Compound & Symmetry & Theory & Remark & Result \\
\hline
trigonal YMn4Fe5BIr3(01-11) slab & P3m1, #156 & ML-DFT-PBEsol & - & work function 4.17 eV \\
monoclinic AuAg7Y8I42Br6 & P2/c, #13 & ML-r2SCAN+U & - & estimated electronic band gap 0.45 eV \\
a-Y0.51Si0.27Ge0.14Ti0.08O1.357N0.259 & - & an ML model of a learned potential & - & ρ 4.31 g/cc \\
amorphous La0.8Sc0.2O1.5 on 4H-SiC & - & ML-r2SCAN with hybrid band edges & a learned potential made the glass; this method failed a lab check & conduction band discontinuity (barrier for electrons) 0.21 eV \\